Surrogate-model predictions

formula, theory, ideal work of separation [J/m^2]
cubic Cu3TaS4 (110) on a cubic ZnS (110) substrate, ML-r2SCAN+rVV10, 0.81
cubic LuRh2 (111) on a fcc Pt (111) substrate, ML-r2SCAN+rVV10, 4.61